Machine-learning estimates for materials that may not exist

| crystal | space group | case | functional | remark | result |
|---|---|---|---|---|---|
| BaPrAlGa2Ge | Cm | (001) surface | ML-PBEsol | - | surface energy σ 0.72 J m⁻² |
| Pnma BaI2(001) on P-3m1 Li2CeP2(0001) | - | - | ML-r²SCAN+rVV10 | this method failed a lab check | ideal work of separation 0.46 J m⁻² |
| Co<sub>2</sub>Ti<sub>3</sub>P<sub>6</sub>O<sub>24</sub>Te | #1 | - | ML-HSE06 | - | predicted electronic band gap 1.93 eV |
| gallium phosphide/ZnSTe (Te fraction 0.125) heterostructure (substrate: AlAs<sub>0.4375</sub>P<sub>0.5625</sub>(001)) | - | - | ML-HSE06 with spin–orbit coupling | this method failed a lab check | valence band step from the second layer to the first layer 0.55 eV |
| Cu<sub>2</sub>GeS<sub>3</sub> (copper germanium sulphide) | #9 | substitutional Al impurity at the Ge site (Al<sub>Ge</sub>) | ML-DD-RSH-CAM | further charges may be stable | (0/1−) defect level above the top of the valence band 0.21 eV |
| MgCoSe2 | Pmn21 | Se on Co's site | ML-r²SCAN+rVV10 with HSE06 band edges | further charges may be stable | (1+/0) defect level above the top of the valence band 0.61 eV |
| Sr2ZnIr9 | R-3m | - | ML-r2SCAN | - | ω<sub>p</sub> 3.05 eV |
| TlPb<sub>2</sub>GaS<sub>4</sub> | #12 | - | ML-r2SCAN | without LO-TO splitting | highest phonon wavenumber at q = 0 (without LO–TO splitting) 336 1/cm |
| BeInSbTe | #132 | - | ML-HSE06 | - | predicted electronic band gap 0.94 eV |
| MnInGe | #82 | - | ML-r2SCAN | without LO-TO splitting | highest phonon wavenumber at q = 0 (without LO–TO splitting) 214 1/cm |
| Zr2Al7Ga7Ni7SeS31 | P1 | - | ML-r²SCAN+rVV10 | - | effective mass of electrons 6.3 m_e |
| BaPd(010) with a platinum(100) overlayer | - | - | ML-r²SCAN+rVV10 | this method failed a lab check | ideal work of separation 2.57 J m⁻² |
| glassy Ge<sub>0.78</sub>Bi<sub>0.19</sub>B<sub>0.03</sub>O<sub>1.89</sub> | - | - | ML-r²SCAN with HSE06's shift | a learned potential made the glass; this method failed a lab check | predicted optical band gap (Tauc) 4.60 eV |
| β-cadmium monouranate | - | - | ML-r2SCAN | without LO-TO splitting | highest phonon wavenumber at q = 0 (without LO–TO splitting) 746 1/cm |
| CsTa(AsO₄)₂ | P3̄ | - | ML-r²SCAN+rVV10 | - | E<sub>form</sub> -2.06 eV atom⁻¹ |
| ZnMgSe (Zn fraction 0.1875)/ZnMgSe (Zn fraction 0.625) heterostructure (substrate: GaAs(001)) | - | - | ML-HSE06 with spin–orbit coupling | this method failed a lab check | valence band step from the second layer to the first layer -0.35 eV |